In place of calculations or measurements, all entries below give a machine-learned model's estimate of what the named method would yield. Some random noise has been added.

For the binding energy of the complex (neutral pair from neutral constituents, energy cost of separating the pair) of the (S<sub>i</sub>–La<sub>Zr</sub>) defect complex in zircon-type ZrSiO<sub>4</sub>, estimated HSE06 yields 1.2 eV.
Estimated r²SCAN predicts the segregation energy (energy change on moving the dopant from inside the semiconductor to its most stable interface site) for the nitrogen interstitial at the boundary between Si(110) and a film of Al (remark: an idealized interface) to be about -1.9 eV.
Checked the estimated r²SCAN segregation energy (minimum dopant energy over interface sites minus its energy within the semiconductor) for the chlorine interstitial at the boundary between SiGe(100) and a film of Ca (fcc) (remark: an idealized interface) and got about -6.52 eV.
With the estimated r2SCAN+rVV10 functional, the relaxed work of separation (impurity left on the energetically preferred surface) for Sb(0001) in contact with B-terminated HfB<sub>2</sub>(0001) (aluminium diboride type) across an interface containing zirconium at 1.29 monolayer coverage (remark: this method has passed no lab check, and failed one on pairs that react) works out to 3.32 J m-2.
When the molybdenum adatom and an added tantalum atom on top of the layer in adjacent positions in the 1L-WS<sub>2</sub> lattice (remark: all defects neutral) is treated with estimated HSE06, the pair binding energy is 2.82 eV.
Estimated HSE06 | a vacancy whose nearest neighbours include three Se in silicon (Si) with an extra silver atom between lattice sites attached | capture energy (drop in energy on adding one neutral interstitial to the neutral cluster) | 2.7 eV
For substitutional P on the C site complexed with substitutional Y on the Si site in 3C-SiC (#216), the estimated HSE06 binding energy (positive if they attract) (between neutral defects) is 1.6 eV.
Estimated relaxed adhesion energy (work per area to split the interface, minimized over which surface keeps the impurity) for a film of Au(111) on W<sub>2</sub>C(111) (ζ-Fe2N type) with 1.0e15 atoms/cm² of fluorine at the interface (remark: this method has passed no lab check, and failed one on pairs that react) (estimated r2SCAN+rVV10): 0.4 J m-2.
Estimated HSE06 | the Ta-Y pair (Ta(i)–Y(Si)) in zinc-blende SiGe (an ordered alloy) | binding energy of the complex (neutral defects, positive = bound) | about 2.0 eV
For the total binding energy for a vacancy with one Sb and one B on neighbouring lattice sites in Si (remark: all defects neutral), the estimated HSE06 value is 2.54 eV.
At the estimated HSE06 level, the neutral complex binding energy for substitutional arsenic on the S site paired with a single chromium atom replacing Mo at nearest-neighbour distance in 1L-MoS<sub>2</sub> is 1.04 eV.
Property: relaxed film-substrate work of separation; system: TiN(001) in contact with SiC(110) (zinc blende structure) across an interface containing 6.5 atoms of aluminum per square nanometre (remark: not checked against measurements); estimated r²SCAN value: 1.0 J m-2.
Our estimated HSE06 estimate of the association energy (energy cost of separating the pair) for neutral pair from neutral constituents for a Sc–Sr defect pair (Sc_i–Sr_Ga) in 3C-GaP is 2.7 eV.
What does estimated r²SCAN give for the interfacial work of separation (both surfaces relaxed, impurity retained by the one that binds it more strongly) of a layer of TiN(001) on a substrate of CoSi(001) (FeSi type) with 3.9 chlorine atoms per square nanometre sandwiched between them (remark: not checked against measurements)? about 0.2 J m-2.
The segregation energy (negative when the best interface site is more stable than a site inside the semiconductor) for an interface between Y (hcp) and Ge(111) containing an extra titanium atom between lattice sites (remark: an idealized interface), according to estimated r²SCAN, is -3.2 eV.
Evaluating the film-substrate work of separation (including relaxation, with the impurity remaining on the surface where it is more stable) for Ag(001) in contact with NbSi<sub>2</sub>(11-21) (C40 type) across an interface containing fluorine at 6.0 atoms per nm² (remark: not checked against measurements) with estimated r²SCAN gives 0.87 J m-2.
